Estimates, from a fitted model

# ML-estimated Poisson's ratio σ; ML-estimated atomic volume Ω [Å³]; ML-estimated Young's modulus [GPa]; ML-estimated Debye temperature θ_D [K]
Hf3AlCN 0.22, 14.57, 300, 429
Dy2BaAl2O7 0.25, 12.15, 233, 515
Ba3O(CN)3 0.35, 19.64, 37.9, 205
Zr0.81Ce0.19Se2 0.25, 25.3, 56, 217
V2Y 0.37, 19.24, 57, 225
Dy2HoMg4 0.28, 26.4, 60, 243
Ti0.97C0.03N0.96 0.23, 9.58, 467, 864
ZnO0.95S0.05 0.35, 12.37, 115, 420
Be3Sb1.98Te0.02 0.28, 17.34, 87, 332
Nd2SrAl2S7 0.27, 22.2, 79, 320
N2Si3Ta2Ti3 0.23, 13.01, 334, 511
Cmcm RbLi2H6N3 0.24, 10.52, 38.1, 376
In2CuAgS4 0.36, 22.6, 56, 238
Er0.6Dy0.4 0.25, 30.9, 64, 181
DyBr2.5Cl0.5 0.30, 33.4, 23.3, 140
Ba8Ge4S15 0.31, 27.1, 41.9, 212
Sm2MgAl2O7 0.24, 10.76, 262, 598
CaTiCo2Sb2 0.27, 19.20, 118, 301
La2FePO7 (No. 63) 0.32, 12.99, 143, 432
Zr3SiC2 0.21, 14.82, 298, 595
Ag2Se0.89S0.11 (No. 19) 0.41, 20.1, 34.5, 152
Ti3VN2 0.25, 11.64, 331, 661
NbSn 0.28, 21.1, 170, 304
MgNbTa 0.30, 18.99, 134, 273
Sr2GeIr2O6 0.31, 13.21, 141, 333
FeGe4P2Cl4O8 0.27, 19.74, 35.1, 248
Zr2V2NO3 0.29, 11.58, 246, 501
Gd2SrFe2O7 0.30, 12.50, 186, 440
BSbTeO6 0.25, 12.68, 90, 354
TiN0.8835Br0.0465 0.24, 10.26, 378, 766
Cr2C3 (No. 167) 0.27, 8.51, 324, 759
Ti3PtBr16 0.27, 31.9, 15.1, 117